ML-r2SCAN meta-GGA gives P₂N₃H in R3, no. 146 a ΔHf of -0.46 eV/atom. ML-r2SCAN with hybrid band edges gives amorphous La0.7Ba0.3O1.16N0.13 on SiGe (remark: a learned potential made the glass; this method failed a lab check) a conduction-band offset ΔEc (La₀.₇Ba₀.₃O₁.₁₆N₀.₁₃ relative to SiGe) of 1.26 eV. ML-r2SCAN+rVV10 gives the BaF₂ (111)/Pb (111) interface (remark: this method failed a lab check) a work of separation (WoS) of 0.29 J m-2. ML-r2SCAN+rVV10 predicts that AlInAs₂ (001) [zincblende (100)]/GaAs (110) (remark: this method failed a lab check) has a work of interfacial separation of 0.70 J m-2.